Q: What does ML-r²SCAN give for amorphous SiO2/HfO2 with an oxide layer of 50% Ag and 50% La (remark: a learned potential made the glass; this method failed a lab check; the HfO2 is largely crystalline)?
A: The ΔVT is -0.872 V.

Task: estimate the ML-HSE result for C20H20N6NiO10 (P-1).
Answer: predicted band gap Eg 3.57 eV

Task: estimate the ML-r²SCAN result for Cr0.69Y0.18Si0.13 metallic glass (remark: a learned potential made the glass).
Answer: formation energy per atom 0.22 eV atom⁻¹

Q: What does ML-r²SCAN give for non-crystalline Si0.62Sr0.19Ta0.19Ox (remark: a learned potential made the glass)?
A: The formation energy per atom is -3.02 eV atom⁻¹.

Q: What does an ML model of the study of adsorption in HSE06 (starting from r²SCAN's structures) give for a (112) slab of Yb-Pt-In-Zn compound YbPtInZn (Pnma)?
A: The OH adsorption energy (HSE06) is -1.32 eV.

Q: What does ML-r²SCAN give for the Y-Au-Zn-Ga compound YAu2ZnGa (I-4m2)?
A: The predicted band gap Eg is 0.00 eV.

Task: estimate the ML-r²SCAN with HSE06 band edges result for Se on P's site in P2S5 (P41212) (remark: further charges may be stable).
Answer: acceptor ionization energy (0/−) 1.65 eV

Task: estimate the ML-HSE06+SOC result for the gallium arsenide/In0.1875Al0.1875Ga0.625As0.4375P0.5625 heterojunction (substrate: GaAs(001)) (remark: this method failed a lab check).
Answer: CBO (In0.1875Al0.1875Ga0.625As0.4375P0.5625 − GaAs) 0.29 eV

Q: What does ML-r²SCAN+rVV10 with HSE06 band edges give for SrN2O6(111)/chromium nitride (100)?
A: The VBO (SrN2O6 − CrN) is -4.25 eV.

Task: estimate the ML-r²SCAN result for Lu3Pd2Ge9 (lutetium palladium germanide) (Immm).
Answer: rigidity modulus 47.2 GPa

Task: estimate the ML-r²SCAN result for the (311) surface of CaIr6GeB (F-43m).
Answer: surface energy 1.97 J m⁻²

Q: What does ML-r²SCAN give for CoS2 (cobalt sulfide) (P21212)?
A: The compression modulus is 113 GPa.

Task: estimate the ML-HSE result for a (110) slab of CsCdPO4 (P21) (from the bulk band edges).
Answer: valence band maximum below the vacuum level 6.77 eV

Task: estimate the ML-r²SCAN result for Ti6FeIn2 (P-62m).
Answer: intraband plasma frequency 1.96 eV

Task: estimate the ML-GGA-PBEsol result for the U-Ir-Al compound UIr3Al2 (P6/mmm).
Answer: compression modulus 213 GPa

Q: What does an ML model of a learned potential give for a-Ga0.53Al0.33Ti0.08La0.06O1.54?
A: The dens. is 4.06 g/cm3.

Task: estimate the ML-r²SCAN+U+rVV10 result for Cr(SO4)F (P-1).
Answer: compression modulus 64 GPa

Q: What does ML-HSE06+SOC give for the In0.3125Al0.6875As0.1875P0.8125/In0.4375Ga0.5625As0.8125Sb0.1875 heterojunction (substrate: GaAs(001)) (remark: this method failed a lab check)?
A: The CBO (In0.4375Ga0.5625As0.8125Sb0.1875 − In0.3125Al0.6875As0.1875P0.8125) is -0.35 eV.

Q: What does ML-r²SCAN with HSE06's shift give for amorphous Sr52Si30Ti18 oxide (remark: a learned potential made the glass; this method failed a lab check)?
A: The predicted Tauc-plot optical bandgap is 4.82 eV.

Q: What does ML-r²SCAN+rVV10 give for Cu2C21Br12N6O6F7 (R-3) (remark: without LO-TO splitting)?
A: The maximum zone-center phonon frequency (no LO-TO splitting) is 1944 cm⁻¹.

Task: estimate the ML-r²SCAN result for In28Rh3AlO48 (indium rhodium aluminum oxide) (P-1).
Answer: E_f -1.78 eV atom⁻¹

Task: estimate the ML-r²SCAN+rVV10 result for LiGeSbH6 (P3).
Answer: effective mass (holes) 1.03 m_e

Task: estimate the ML-r²SCAN result for a (011) slab of C14H17BrN2 (P21).
Answer: valence band maximum below the vacuum level 5.55 eV

Q: What does ML-r²SCAN+rVV10 give for Fr2Rb3At5Au3Cl14 (Cm)?
A: The effective mass (holes) is 2.30 m_e.

Task: estimate the ML-r²SCAN result for Zr in Ag at 500 K.
Answer: free energy of grain boundary segregation -0.16 eV

Q: What does ML-r²SCAN give for the (010) surface of Ti3Ge2O10 (Cmm2) (from the bulk band edges)?
A: The valence band maximum below the vacuum level is 7.62 eV.

Q: What does ML-r²SCAN+rVV10 with HSE06 band edges give for 1L-MoSSe (S side down) supported on PtTe (remark: this method failed a lab check)?
A: The electron injection barrier is 0.55 eV.

Task: estimate the ML-r²SCAN+rVV10 with HSE06 band edges result for 1L-SnS supported on molybdenum(111) (remark: this method failed a lab check).
Answer: electron injection barrier 0.75 eV

Task: estimate the ML-r²SCAN result for C4H10DyN3O12 (P-1).
Answer: static dielectric constant 5.04

Q: What does ML-G0W0 with spin-orbit coupling give for La2In2Sb2O9 (R-3c)?
A: The predicted band gap Eg is 4.24 eV.

Task: estimate the ML-r²SCAN result for Li4SnGeO6 (C2).
Answer: effective mass (holes) 2.83 m_e

Task: estimate the ML-HSE06+SOC result for the AlAs1−xSbx (x = 0.9375)/GaAs1−xSbx (x = 0.9375) heterojunction (substrate: GaSb(001)) (remark: this method failed a lab check).
Answer: VBO (AlAs0.0625Sb0.9375 − GaAs0.0625Sb0.9375) -0.48 eV